Estimated by a model fitted to DFT

When Sn(100) on top of NiSi(011) (MnP type) is calculated with surrogate r²SCAN+rVV10 (remark: this method has passed no lab check, and failed one on pairs that react), the ideal work of separation is 1.8 J m⁻².

When Fd-3m C(111) on P2/c ZnWO4(110) is calculated with surrogate r²SCAN+rVV10, the ideal work of separation is 2.2 J m⁻².

When RuP2(010) (Pnnm) covered by Hf3Si2(100) (P4/mbm) is calculated with surrogate r²SCAN+rVV10 (remark: this method failed a lab check: work of separation), the ideal work of separation is 3.1 J m⁻².

We ran surrogate r²SCAN+rVV10 on P2/c ZnWO4(010) on Pnma PbCl2(001) and found that its ideal work of separation is 0.4 J m⁻².

We ran surrogate r²SCAN+rVV10 on WB2(0001) (P63/mmc) covered by CuSe2(010) (Pnnm) and found that its ideal work of separation is 4 J m⁻².

When MgCN2(01-12) (R-3m) covered by CuAl(10-1) (C2/m) is calculated with surrogate r²SCAN+rVV10 (remark: this method failed a lab check: work of separation), the ideal work of separation is 0.8 J m⁻².

When LaNbO4(010) (C2/c) covered by YAg(111) (Pm-3m) is calculated with surrogate r²SCAN+rVV10 (remark: this method failed a lab check: work of separation), the ideal work of separation is 1.3 J m⁻².

We ran surrogate r²SCAN+rVV10 on P-3m1 BaMg2Sb2(0001) on Fm-3m SrS(100) and found that its ideal work of separation is 0.8 J m⁻².

We ran surrogate r²SCAN+rVV10 on I4/mcm Mo5Si3(110) on P63/mcm Hf5Al3N(10-10) and found that its ideal work of separation is 3.7 J m⁻².

We ran surrogate r²SCAN+rVV10 on HfGeO4(103) (I41/a) covered by Ca2Ge(100) (Pnma) and found that its ideal work of separation is 2.3 J m⁻².

When CdP2(100) (Pna21) covered by CsCl(110) (Pm-3m) is calculated with surrogate r²SCAN+rVV10, the ideal work of separation is 0.3 J m⁻².

We ran surrogate r²SCAN+rVV10 on SrRuO3(100) (Pnma) covered by MgB2(0001) (P6/mmm) and found that its ideal work of separation is 3.2 J m⁻².